# Estimates from a network trained on simulations for real and hypothetical materials

CaYGa3S7 (P21); ML-DFT-r2SCAN; highest longitudinal piezoelectric coefficient g: 86 mV m/N